Predictions of a model fitted to DFT.

## PbNbO₃F (Pna2₁, #33), (100) surface
ML-r2SCAN meta-GGA results
IP: 6.71 eV

## Tm₄S₆ (Fd-3m, #227), (111) surface
ML-r²SCAN+rVV10 results
remark: 4f levels left out
IP: 5.35 eV

## Gd₂YO₃ClF₂ (P-3m1, #164), (0001) surface
ML-r²SCAN+rVV10 results
IP: 7.95 eV

## NaTmMo₂O₈ (P4/nnc, #126), (110) surface
ML-r²SCAN+rVV10 results
remark: 4f levels left out
IP: 7.83 eV

## ordered Na₀.₅Li₀.₅ScTe₂ (P-3m1, #164), (0001) surface
ML-r²SCAN+rVV10 results
IP: 3.14 eV

## Rb₃Sc₂US₆ (C2/m, #12), (10-1) surface
ML-r2SCAN meta-GGA results
IP: 2.18 eV

## Hg(NO₃)₂ (P-3, #147), (10-10) surface
ML-r2SCAN meta-GGA results
IP: 7.79 eV

## BAsO₃ (R-3, #148), (10-11) surface
ML-r²SCAN+D4 results
IP: 6.70 eV

## Cs₃SbO₄ (Pnma, #62), (101) surface
ML-r²SCAN+rVV10 results
IP: 3.95 eV

## Cu₂₀GeO₁₂(AsO₄)₇ (P1, #1), (-112) surface
ML-r²SCAN+U results
IP: 6.87 eV

## PdPtSeSO2 (Cc), (010) surface
ML-r²SCAN+rVV10 results
IP: 5.79 eV

## ScTi3CoNiO10 (Fmm2), (100) surface
ML-r²SCAN+U results
IP: 6.64 eV

## K₇Nb(SO₄)₆ (R-3, #148), (0001) surface
ML-r2SCAN meta-GGA results
IP: 5.93 eV

## Cr6S7 (C2), (001) surface
ML-r²SCAN+U+rVV10 results
IP: 5.26 eV

## LiZnInTe₃ (C222₁, #20), (010) surface
ML-r2SCAN meta-GGA results
IP: 5.58 eV

## RhIrSe₃ (Pca2₁, #29), (131) surface
ML-r²SCAN+rVV10 results
IP: 5.17 eV